Formula & Theory & Remark & Estimated E$_{Tauc}$ [eV] \\
\hline
Zr$_{0.81}$Ti$_{0.14}$Hf$_{0.05}$O$_2$ glass & ML-r2SCAN with HSE06's shift & a learned potential made the glass; this method failed a lab check & 4.49 \\
amorphous La38N31Bi22Si9 oxide & ML-r2SCAN with HSE06's shift & a learned potential made the glass; this method failed a lab check & 3.86 \\